ML estimates for known or invented materials (not first-principles results):

At the ML-HSE06 hybrid DFT level, HfNiW$_2$O$_6$ in P312, no. 149 shows an ε$_{inf}$ of 6.11.

According to ML-HSE06 hybrid DFT, NiMg$_2$SrF$_8$ in Cmmm, no. 65 has an ε$_{inf}$ of 2.02.

At the ML-r2SCAN and r2SCAN+rVV10 level, Cs3As4P3 in R3 shows an ε$_{inf}$ of 4.88.

At the ML-r2SCANh level, Al$_2$CdSeS$_3$ in P1, no. 1 shows an ε$_{inf}$ of 4.74.

According to ML-HSE06, on the structure from r2SCAN+U, V$_2$Ni$_3$O$_8$ in P$\bar{1}$, no. 2 has an ε$_{inf}$ of 4.65.

At the ML-HSE06 hybrid DFT level, PtGe$_2$O$_6$ in P2$_1$/c, no. 14 shows an ε$_{inf}$ of 5.02.

At the ML-r2SCAN meta-GGA level, ordered ZnSnSb$_{0.5}$P$_{1.5}$ in P222$_1$, no. 17 shows an ε$_∞$ (r2SCAN) of 12.7.

At the ML-r2SCAN meta-GGA level, BiGa$_6$LaSe$_{18}$ in Pnma, no. 62 shows an ε$_∞$ (r2SCAN) of 8.6.

At the ML-r2SCAN and r2SCAN+rVV10 level, Cd(C2H6OW)2(WCN)2 in #2 shows an ε$_{inf}$ of 5.15.

At the ML-r2SCAN meta-GGA level, AlMg$_2$SbO$_6$ in R3, no. 146 shows an ε$_{inf}$ of 3.39.

At the ML-HSE06 hybrid DFT level, Ag5(AsO4)Te in P4/nmm shows an ε$_{inf}$ of 6.08.

According to ML-r2SCAN meta-GGA, Zr3O3N2 in C2/c has an ε$_{inf}$ of 5.58.

According to ML-HSE06 hybrid DFT, Bi$_2$CaSrO$_5$ in P2$_1$/c, no. 14 has an ε$_{inf}$ of 4.34.

According to ML-HSE06 hybrid DFT, Ce$_3$Ca$_2$O$_8$ in C2/m, no. 12 has an ε$_{inf}$ of 3.97.

According to ML-HSE06 hybrid DFT, Sn$_2$Cd$_3$Al$_2$Se$_{12}$ in P1, no. 1 has an ε$_{inf}$ of 6.58.

At the ML-HSE06 hybrid DFT level, LuNiO$_3$ in P$\bar{1}$, no. 2 shows an ε$_{inf}$ of 6.48.

According to ML-HSE06 hybrid DFT, Ca3Al2Ge3O12 in Ia-3d has an ε$_{inf}$ of 3.20.

According to ML-r2SCAN+U+rVV10 and HSE06, VKBr$_3$ in P6$_3$/mmc, no. 194 has an ε$_{inf}$ of 3.24.

According to ML-r2SCAN meta-GGA, Mo$_2$ZrO$_6$ in Pnnm, no. 58 has an ε$_∞$ (r2SCAN) of 8.7.

According to ML-r2SCAN meta-GGA, Zn3Ag2S4 in R-3m has an ε$_∞$ (r2SCAN) of 6.68.

At the ML-r2SCAN and r2SCAN+rVV10 level, In$_2$ZnBeAs$_2$Se$_2$ in P$\bar{1}$, no. 2 shows an ε$_{inf}$ of 8.7.

According to ML-HSE06 hybrid DFT, KSn$_4$P$_3$O$_{12}$ in R3c, no. 161 has an ε$_{inf}$ of 3.13.

According to ML-r2SCAN and HSE06, K$_3$BS$_3$O$_{12}$ in Ibca, no. 73 has an ε$_{inf}$ of 2.19.

At the ML-r2SCAN meta-GGA level, Zr$_4$HfSc$_7$Ba$_4$AsO$_{23}$ in P1, no. 1 shows an ε$_∞$ (r2SCAN) of 4.56.